These calculated values have been blurred a little, so none is exact

{"compound": "monoclinic ZrO2", "space_group": "P21/c", "system": "complex of the oxygen vacancy and a vacant oxygen site", "method": "approximate HSE06", "binding energy of the +3 complex [eV]": -0.32}
{"compound": "Hf0.5Zr0.5O2 in hafnia's polar orthorhombic form, with Hf and Zr in alternate (001) planes", "system": "nearest-neighbour pair of the H interstitial and one Al atom in place of a host Hf atom", "method": "approximate HSE06", "pair binding energy at total charge 0 [eV]": 1.05}
{"compound": "wurtzite GaN", "space_group": "P63mc", "system": "B_Ga substitution paired with a H_i interstitial", "method": "approximate HSE06", "binding energy at E_F = the valence band's top [eV]": 1.32}
{"compound": "α-Al2O3", "system": "complex of a Mg_Al substitution and Ti on the Al site", "method": "approximate HSE06", "binding energy of the pair in charge state 0 [eV]": 0.52}
{"compound": "HfO2", "space_group": "Pca21", "system": "Sr_Hf-Ta_Hf complex", "method": "approximate HSE06", "remark": "the host may rearrange around Sr_Hf–Ta_Hf(+2); the host may rearrange around Sr_Hf(+1)", "binding energy associated with Sr_Hf(+1) + Ta_Hf(+1) → Sr_Hf–Ta_Hf(+2) [eV]": -0.39}
{"compound": "4H-SiC", "system": "nearest-neighbor pair of a H_i interstitial and a B_Si substitution", "method": "approximate HSE06", "equilibrium binding energy at the valence band's top [eV]": 2.18}